Machine-learning estimates, not calculations

We ran estimated r2SCAN+rVV10 on the cubic YIr2(100)/tetragonal Ti5Te4(110) interface and found that its W_sep is 2 J/m2.
When the cubic ZrB12(110)/β′-TaRu(101) interface is calculated with estimated r2SCAN+rVV10, the W_sep is 4.8 J/m2.
When the tetragonal Fe2B(001)/CaCu5-type YCo5(10-10) interface is calculated with estimated r2SCAN+rVV10, the W_sep is 4.5 J/m2.
When the hexagonal Be(0001)/tetragonal Ti2N(111) interface is calculated with estimated r2SCAN+rVV10, the W_sep is 3.6 J/m2.
We ran estimated r2SCAN+rVV10 on P-6m2 TaN(10-10) on Pbcn V2C(110) and found that its W_sep is 3.6 J/m2.
When CoAl(110) in contact with A-type sesquioxide-structured La2O3(0001) is calculated with estimated r2SCAN+rVV10 (remark: this method failed a lab check: a work of adhesion's change between two substrates), the W_sep is 1.1 J/m2.
When the cubic K2SnCl6(111)/tetragonal BaSe3(100) interface is calculated with estimated r2SCAN+rVV10, the W_sep is 0.2 J/m2.
We ran estimated r2SCAN+rVV10 on TiN(001) on K-ended KMgF3(001) (cubic perovskite structure) (remark: this method failed a lab check: a work of adhesion's change between two substrates) and found that its W_sep is 0.3 J/m2.
When Immm RbO(011) on P3221 SiO2(10-10) is calculated with estimated r2SCAN+rVV10, the W_sep is 0.9 J/m2.
When the hexagonal Be(0001)/tetragonal NbAs(101) interface is calculated with estimated r2SCAN+rVV10, the W_sep is 2.7 J/m2.
We ran estimated r2SCAN+rVV10 on P4/mmm CuAu(110) on Pm-3m RuAl(100) and found that its W_sep is 3.6 J/m2.
When the rhombohedral Y2C(0001)/orthorhombic FeP2(010) interface is calculated with estimated r2SCAN+rVV10 (remark: this method failed a lab check: work of separation), the W_sep is 2.9 J/m2.